Estimates, from a fitted model

Columns: ML-estimated hardness [GPa]; ML-estimated formation enthalpy [eV/atom]; ML-estimated room-temperature thermal conductivity [W/(m K)]; ML-estimated shear modulus [gigapascals]
Y5Sb4Ir4 | 5.5, -0.97, 6.0, 45.0
Fe6Sn5 | 4.26, -0.04, 6.6, 46.6
Ho3Ta0.85P0.15O7 | 9.3, -3.71, 1.16, 84
CePRh3 | 5.6, -1.03, 2.64, 58
orthorhombic SrLaAgSe2S (Cmcm) | 2.03, -1.82, 1.01, 28.1
Zn1.88Ni0.04O0.78N0.3 (Pn-3m) | 5.1, -0.80, 2.59, 42.7
Y0.25Zr0.75O1.926 (yttrium zirconium oxide) | 11.4, -3.83, 2.33, 86
BaIn2SiSe6 | 3.08, -1.03, 0.54, 17.2
SbAu3 | 1.77, 0.00, 23.7, 19.2
Ta0.89W0.11C (tantalum tungsten carbide) | 18.9, -0.67, 33.9, 219
Mn0.7Ti0.3B2 | 23.1, -0.58, 33.5, 184
BaPrCuSe3 (barium praseodymium copper selenide) | 2.19, -1.79, 1.05, 25.4
RbS2As | 0.53, -0.74, 1.19, 7.4
Cd2Fe intermetallic | 1.95, 0.12, 21.5, 29.3
B4Si | 26.1, -0.05, 46.4, 134
Ca3CoSn2 | 3.34, -0.58, 1.71, 28.9
Ti0.27Ho0.73B2 (titanium holmium boride) | 19.8, -0.84, 39.6, 174
NbN0.9212B0.0588 | 20.2, -1.15, 30.6, 159
Ca5Ge8Rh17 | 7.5, -0.66, 21.8, 66
YMn3FeCu4 | 5.3, -0.10, 13.3, 47.2
LaCd12Ru4 intermetallic | 3.07, -0.04, 10.4, 39.0